Machine-learning estimates, not calculations

diamond cubic Si in Fd$\bar{3}$m, #227, K$_{\mathrm{i}}$–Co$_{\mathrm{i}}$ complex by ML-predicted DFT-HSE06 (remark: shallow levels aren't counted) → transition level below conduction band (+1/0) 0.08 eV
monoclinic ZrO$_{2}$ in P2$_{1}$/c, #14, K$_{\mathrm{i}}$–Sc$_{\mathrm{Zr}}$ complex by estimated DFT-HSE06 (remark: shallow levels aren't counted) → transition level below conduction band (+1/0) 4.79 eV
monoclinic HfO2 in P21/c, Al on Hf's site next to interstitial Cr by estimated DFT-HSE06 (remark: shallow levels aren't counted) → transition level below conduction band (+1/0) 2.48 eV